Estimated by a model fitted to DFT

* zinc-blende ZnS, Si on S moving with a neighbouring V_S [0]: ML-r2SCAN long-range migration barrier 2.1 eV
* Ge in Fd-3m, vacancy-mediated Sb_Ge (V_Ge partner) in the -1 charge state, diamond-cubic: ML-r2SCAN long-range migration barrier 0.95 eV
* bulk 2H-WS2, Zr on interstitial sites carrying total charge +2: estimated HSE06 migration barrier 1.62 eV
* Y2O3 in Ia-3, Se hopping via vacancies, bixbyite, on O's site, paired with a vacancy of O, charge 0: surrogate r2SCAN hopping barrier for long-range diffusion 2.73 eV
* Cu2O, Zn_int(+2), cuprite: surrogate HSE06 migration barrier 0.35 eV
* zinc-blende cadmium telluride, vanadium hopping between interstitial positions, 2+ charge state: ML-r2SCAN meta-GGA migration barrier 1 eV
* SiC in P63mc, Ru_i carrying total charge +1, 4H: ML-r2SCAN migration barrier 2.31 eV
* BN in P63/mmc, Cu_i [+2], hexagonal: ML-r2SCAN long-range migration barrier 0.25 eV
* BeO in P63mc, P migration by the interstitial mechanism, wurtzite, charge +5: ML-predicted HSE06 energy barrier for diffusion (excluding formation) 3.56 eV
* rock-salt TaC, Na_C–V_C complex: surrogate r2SCAN activation energy for migration 4.03 eV
* InGaZnO4, P_i carrying total charge +1, ordered crystalline: ML-estimated r2SCAN rate-limiting migration barrier 1.1 eV
* Sc2O3, +5 state of Ta_int, bixbyite: estimated r2SCAN migration barrier 2.4 eV
* zinc-blende ZnTe, Nb_Zn bound to a nearest-neighbour Zn vacancy carrying total charge +1: estimated HSE06 diffusion barrier 1.62 eV
* monoclinic HfO2, Be on the Hf site paired with a Hf vacancy, q = -6: ML-predicted r2SCAN rate-limiting migration barrier 1.82 eV
* La2O3 in P-3m1, interstitial Co atoms carrying total charge +3, hexagonal: ML-predicted r2SCAN migration barrier 1.43 eV
* In2O3 in Ia-3, Ta in interstitial configuration in charge state +3, bixbyite: surrogate r2SCAN diffusion barrier 1.77 eV
* Al2O3, Br on O moving with a neighbouring V_O carrying total charge +3, θ-phase: estimated r2SCAN migration barrier 2.35 eV
* BAs in F-43m, Mo on B moving with a neighbouring V_B in the +2 charge state, zinc-blende: surrogate r2SCAN migration energy 3.85 eV
* wurtzite GaN, +3 state of Ru_int: ML-estimated r2SCAN migration enthalpy 2.02 eV
* wurtzite AlN, interstitially diffusing As in the +3 charge state: ML-r2SCAN migration barrier 1.64 eV
* ZnO in P63mc, interstitially diffusing Pt in charge state +2, wurtzite: estimated r2SCAN activation energy for migration 1.23 eV
* TiO2 in I41/amd, Br atom at an interstitial site, q = +3, anatase: ML-r2SCAN migration barrier 1.38 eV
* GeO2, interstitial Co, q = 0, rutile: surrogate r2SCAN kinetic barrier to long-range diffusion 0.41 eV
* Ga2O3 in C2/m, Li_Ga–V_Ga pair in the -5 charge state, β-phase: ML-estimated HSE06 migration barrier 1.7 eV